Q: What does ML-HSE give for La2 Nb3 O12 Rb3 (P6₃mc)?
A: The electronic permittivity is 3.5.

Q: What does ML-PBEsol+U give for As1 La2 O6 Y1 (R-3)?
A: The electronic permittivity is 5.3.

Task: estimate the ML-r²SCAN result for As3 In3 Te1 Zn1 (Cm).
Answer: electronic permittivity 12

Q: What does ML-r2SCANh give for Be1 O3 Pd1 (Pm-3m)?
A: The electronic permittivity is 8.

Q: What does ML-r²SCAN give for Be8 Ca1 Cd7 O16 (I-4)?
A: The electronic permittivity by r2SCAN is 4.0.

Q: What does ML-HSE give for Ca1 Cd1 P4 Si2 (I-4)?
A: The electronic permittivity is 9.

Q: What does ML-r²SCAN give for Y2Te2O7 (P2/c)?
A: The electronic permittivity is 4.2.

Task: estimate the ML-HSE result for Ca2 Gd1 O6 Ta1 (Fm-3m).
Answer: electronic permittivity 3.8

Task: estimate the ML-HSE result for CsTmP₄O₁₂·6H₂O (C2/c).
Answer: electronic permittivity 2.3

Task: estimate the ML-HSE result for strontium monouranate (SrUO₄) (R-3m).
Answer: electronic permittivity 4.8

Task: estimate the ML-HSE06, on the structure from r2SCAN result for K4Ti5O12 (P-3m1).
Answer: electronic permittivity in HSE06 4.2

Task: estimate the ML-HSE result for MgTiO3 (C2/c).
Answer: electronic permittivity 3.8

Task: estimate the ML-r²SCAN result for Ca2ScTaN4 (P2/m).
Answer: electronic permittivity by r2SCAN 9

Task: estimate the ML-HSE06, on the structure from r2SCAN+U result for Cs2Fe2ZrW6O24 (P-1).
Answer: electronic permittivity 3.2

Task: estimate the ML-r2SCAN+U and HSE06 result for Mn1 O3 Ra1 (R-3m).
Answer: electronic permittivity 5.1

Task: estimate the ML-r²SCAN result for Ba3 Be4 Se6 Te2 (P1).
Answer: electronic permittivity 6.0

Q: What does ML-r²SCAN give for Ce1 Nb2 O8 Zn1 (C2/c)?
A: The electronic permittivity by r2SCAN is 5.7.

Task: estimate the ML-r²SCAN result for Ca1 S4 Zn3 (P6₃/mmc).
Answer: electronic permittivity 5.4

Q: What does ML-r2SCAN and r2SCAN+rVV10 give for Cd5Hg2Se2I10 (C2/m)?
A: The electronic permittivity is 5.4.

Q: What does ML-HSE give for K1 Mo2 O12 P3 (Pbcn)?
A: The electronic permittivity is 3.1.

Q: What does ML-r²SCAN give for As4 Ga2 Mg1 Ti1 (I-4)?
A: The electronic permittivity by r2SCAN is 12.

Task: estimate the ML-HSE06, on the structure from r2SCANh result for As2 K3 La1 (Ibam).
Answer: electronic permittivity in HSE06 5.3

Q: What does ML-r²SCAN give for Bi1 Li1 Mo1 O6 Sr1 (P2₁)?
A: The electronic permittivity by r2SCAN is 4.6.

Q: What does ML-r²SCAN give for As1 Mg2 N3 (Cmc2₁)?
A: The electronic permittivity is 4.4.